Learned estimates of DFT results for real and hypothetical materials (not first-principles results)

ML-r2SCAN+rVV10 run on orthorhombic Sr2Si(001)/tetragonal Ga2AsP(100) [zincblende (110)] (remark: this method failed a lab check) finished: separation work = 1.30 J/m2